A fitted model's guesses for real and hypothetical materials (not first-principles results)

Cs2HfBi2 in Ibam was studied in ML-r2SCAN+rVV10, where its effective mass of electrons along the crystallographic c axis equals 0.63 m_0.